A fitted model's guesses for real and hypothetical materials.

amorphous Mg78Zr15Si7 oxide / ML-r2SCAN with HSE06's shift (remark: a learned potential made the glass; this method failed a lab check) / predicted Tauc-plot optical bandgap: 5.12 eV
amorphous Ge40Sb5Ag34Sr21 / ML-r2SCAN with HSE06's shift (remark: a learned potential made the glass; this method failed a lab check) / predicted Tauc-plot optical bandgap: 1.17 eV
a-Nb2O5–SiO2 (68.1 mol% Nb2O5, 31.9 mol% SiO2) / ML-r2SCAN with HSE06's shift (remark: a learned potential made the glass; this method failed a lab check) / predicted Tauc-plot optical bandgap: 4.26 eV
a-SrO–Al2O3–SiO2 (50 mol% SrO, 19 mol% Al2O3, 31 mol% SiO2) / ML-r2SCAN with HSE06's shift (remark: a learned potential made the glass; this method failed a lab check) / predicted Tauc-plot optical bandgap: 5.57 eV